Note: every value here is a machine-learned estimate of the named method's result; none was calculated or measured. Some random noise has been added.

The ML-predicted DFT-HSE06 functional places the binding energy E_b (neutral pair from neutral constituents, energy released on pairing) for a vacancy–antimony defect pair (V_O–Sb_O) in bixbyite In2O3 at 2.4 eV.
System: a nearest-neighbor Bi_Ge–N_Si pair in zincblende Si0.5Ge0.5 (F-43m, #216, ordered alloy phase); functional: ML-predicted DFT-HSE06; binding energy for neutral pair from neutral constituents (positive means attraction): 1.6 eV.
The work of separation for Rh(001) on ThO₂(111) (fluorite structure) with 1/2 ML of boron between them (remark: not checked against measurements), according to ML-predicted DFT-r2SCAN, is 1.2 J/m².
For an interface holding 6.9e14 atoms/cm² of carbon between Co(0001) and Al-terminated Ti₂AlC(0001) (211 MAX structure) (remark: not checked against measurements), we find the ML-predicted DFT-r2SCAN separation energy per unit area (after relaxation, impurity kept on the side that minimizes the energy) to be 3.7 J/m².
Question: For the Ag(111)/OsO₂(101) (rutile structure) interface after the addition of nitrogen at a coverage of 0.38 ML (remark: not checked against measurements), what is the work of separation in ML-predicted DFT-r2SCAN? Answer: about 0.6 J/m².
Note that the ML-predicted DFT-HSE06 binding energy (drop in energy from two distant neutral defects to one neutral pair) for a pair of adjacent defects in ML WS₂ comprising bromine at a site normally held by S and an added lithium atom on top of the layer is about 1.14 eV.
